A machine-learned model estimated all of the following values to approximate the stated functional; they are not calculations or measurements. Some random noise has been added.

The predicted association energy (energy released on pairing, with all species neutral) for GaAs (F-43m) containing substitutional Te on the As site and one Fe atom in place of a host Ga atom as nearest neighbours, using surrogate HSE06, is 0.57 eV.
The predicted pair dissociation energy (energy needed to split the neutral pair into isolated neutral defects) for Nb at a site normally held by Ga and an extra Ta atom between lattice sites side by side in In0.5Ga0.5As, with In and Ga in alternate (001) planes (the real alloy is mostly random), using surrogate HSE06, is 1.4 eV.
This section concerns interstitial Mo added to a dopant-vacancy complex of composition In3V in silicon (remark: all defects neutral), whose interstitial-to-cluster binding energy in surrogate HSE06 is 1.3 eV.
Entry for a pair of adjacent defects in germanium comprising Si substituting for Ge and Te on a host lattice site: surrogate HSE06 pair dissociation energy (energy needed to split the neutral pair into isolated neutral defects) = 0.4 eV.
In the surrogate r2SCAN description of Au(001) on TaB(101) (CrB structure) with N impurities at 3.8e14 cm⁻² between them (remark: not checked against measurements), the relaxed interfacial work of separation is about 1.7 J/m².
For a system consisting of an extra Al atom between lattice sites at the boundary between Si(111) and a film of Mo3Ge (A15) (remark: an idealized interface), the surrogate r2SCAN segregation energy (final minus initial energy as the dopant leaves the semiconductor interior for the best interface site) is -2.0 eV.
When the Rh(111)/corundum-type Al2O3(0001) junction incorporating 2/3 ML of H (remark: not checked against measurements) is treated with surrogate r2SCAN, the relaxed work of separation is 0.6 J/m2.
Using surrogate HSE06, we find that the trap binding energy (last interstitial only, all species neutral, positive if trapped) for the Fe_i defect added to a dopant-vacancy complex of composition C4V in germanium is about 2.28 eV.
Turning to B on the Si sublattice located at the SiGe(001)/ScAl3 boundary (remark: an idealized interface), the surrogate r2SCAN segregation energy (energy change on moving the dopant from inside the semiconductor to its most stable interface site) amounts to -0.18 eV.
Evaluating the best-site segregation energy (interface minus semiconductor interior) for an extra Cu atom between lattice sites located at the Si(110)/CaSi boundary (remark: an idealized interface) with surrogate r2SCAN gives about -1.03 eV.
